# Predictions of a model fitted to DFT for materials that may not exist

ML-DFT (r2SCAN) run on Mn5Cu (Cmmm) finished: elastic modulus c33 = 140 GPa
ML-DFT (r2SCAN) run on Zn₄Na₂Ge₄O₁₁ (P2₁/c, monoclinic) finished: elastic modulus c33 = 112 GPa
ML-r2SCAN+rVV10 run on Ti₂SbTe₆ (C2/m, monoclinic) finished: elastic modulus c33 = 53 GPa
ML-DFT (r2SCAN) run on Pd₉VPt₂ (P4/mmm, tetragonal) finished: elastic modulus c33 = 250 GPa
ML-r2SCAN+rVV10 run on Ba₃Zn₂HgSb₈Pd₆ (P4̄m2, tetragonal) finished: elastic modulus c33 = 107 GPa
ML-DFT (r2SCAN) run on Ti2Zn3Pt2 (C2/m) finished: elastic modulus c33 = 237 GPa
ML-DFT (r2SCAN) run on KNaNdTaO5 (P4/nmm) finished: elastic modulus c33 = 114 GPa
ML-DFT (r2SCAN) run on BaCr3Ge2 (P63/mmc) finished: elastic modulus c33 = 104 GPa
ML-DFT (r2SCAN) run on CoTb₂Si₄ (Cmcm, orthorhombic) finished: elastic modulus c33 = 202 GPa
ML-DFT (r2SCAN) run on Zn₉Be₂Mg (R3̄m, rhombohedral) finished: elastic modulus c33 = 159 GPa
ML-DFT (r2SCAN) run on Rb₃InAs₂O₈ (C2/m, monoclinic) finished: elastic modulus c33 = 94 GPa
ML-DFT (r2SCAN) run on Zn₃NbTi₅Zr₃N₄O₂ (R3̄m, rhombohedral) finished: elastic modulus c33 = 303 GPa